crystal & space group & theory & result \\
\hline
CaIn2S4 & Cmcm & ML-r2SCAN+rVV10 & hole mass 1.16 m_e \\
ZnMg3Te4 & P-4m2 & ML-r2SCAN+rVV10 & hole mass 0.87 m_e \\
Ca3PuBr8 & R-3m & ML-r2SCAN+rVV10 & hole mass 11.8 m_e \\
Na2Zr2Hg2Se3S3 & P21 & ML-DFT (r2SCAN) & hole mass 0.95 m_e \\
Sc2Cr2GeO11 & R-3 & ML-r2SCAN+rVV10 & hole mass 5.0 m_e \\
CaLa3AlTe7 & P63 & an ML model of a calculation of effective masses (r2SCAN on HSE06's structure, without spin-orbit coupling) & mean hole mass 0.68 mₑ \\
Rb2CaAs2O6 & C2/m & ML-DFT (r2SCAN) & hole mass 1.84 m_e \\
K5Eu2Ge4O13F & P1 & ML-DFT (r2SCAN) & hole mass 22.6 m_e \\
KNaPdBr6 & P-31c & ML-r2SCAN+rVV10 & hole mass 8.1 m_e \\
TaHS2 & R3m & ML-r2SCAN+rVV10 & hole mass 0.96 m_e \\
LaNdNb14O24 & P21/c & ML-DFT (r2SCAN) & hole mass 4.7 m_e \\
K3FPo & Pm-3m & ML-r2SCAN+rVV10 & hole mass 1.02 m_e \\